The following values are all machine-learning estimates of the named functional's results, rather than calculations or measurements. Some random noise has been added.

The ML-predicted r2SCAN data give the interfacial segregation energy (energy at the preferred interface site, taking the semiconductor interior as zero) for the F_i defect at the Si(001) face beneath a layer of Nb3Pt (relaxed from COD 1538015) (remark: an idealized interface) as about -1.5 eV.
Q: What is the ML-predicted r2SCAN interface segregation energy (referenced to the dopant inside the semiconductor, negative if the best interface site attracts it) for an interface between Ni and Si(001) containing the Sc interstitial (remark: an idealized interface)? A: -3.44 eV.
For one vanadium atom in an interstitial position in the interfacial region of CoSi/Ge(111) (remark: an idealized interface), ML-predicted r2SCAN gives the segregation energy (negative when the best interface site is more stable than a site inside the semiconductor) as -3.0 eV.
Within ML-predicted r2SCAN, the segregation energy (negative when the best interface site is more stable than a site inside the semiconductor) for one Zn atom in an interstitial position sitting between the alpha-FeSi2 (tetragonal) film and the Si(001) surface (remark: an idealized interface) comes to about -1.9 eV.
The short answer is that the ML-predicted r2SCAN dopant segregation energy (positive if the dopant prefers the semiconductor interior to every interface site) for an extra Zr atom between lattice sites at an interface site in the amorphous CaO/Si(001) stack (remark: an idealized interface; a learned potential made the glass) is about -4.2 eV.
Entry for the Gd3Si5/SiGe(110) interface with a substitutional As atom (remark: an idealized interface): ML-predicted r2SCAN interfacial dopant segregation energy = -1.70 eV.
ML-predicted r2SCAN puts the bulk-to-interface transfer energy (dopant energy at the best interface site minus that in the semiconductor) for Be on the Si sublattice at the interface that SiGe(001) forms with Zr2Si (remark: an idealized interface) at -1.5 eV.
[ML-predicted r2SCAN] The dopant segregation energy (best interface site relative to the semiconductor interior, negative if the interface is preferred) for substitutional Se on the Si site at the interface that Si(001) forms with VH2 (remark: an idealized interface) is about -2.21 eV.
